Properties predicted by machine learning for real and hypothetical materials (not calculations).

We ran ML-r2SCAN meta-GGA on Tc6Co2Y3LaP6 [I4/mmm, no. 139] and found that its volume dependence of the magnetic moment, ∂ln m/∂ln V is 5.00.
When magnesium iron indium silicide (Mg3FeIn3Si2) [P-62m, no. 189] is calculated with ML-r2SCAN meta-GGA, the volume dependence of the magnetic moment, ∂ln m/∂ln V is 1.32.
We ran ML-r2SCAN meta-GGA on magnesium cobalt germanide (Mg4Co7Ge) [Amm2, no. 38] and found that its volume dependence of the magnetic moment, ∂ln m/∂ln V is 0.72.
We ran ML-r2SCAN meta-GGA on Sc4CaCo intermetallic [F-43m, no. 216] and found that its volume dependence of the magnetic moment, ∂ln m/∂ln V is 4.79.